Calculated results with some random noise added

## m-HfO2, complex of substitutional Si on the Hf site and Y on the Hf sublattice at nearest-neighbour separation
approximate HSE06 results
remark: the host may rearrange around Si_Hf–Y_Hf(+1)
complex binding energy, Si_Hf(+1) + Y_Hf(0) → Si_Hf–Y_Hf(+1): 0.77 eV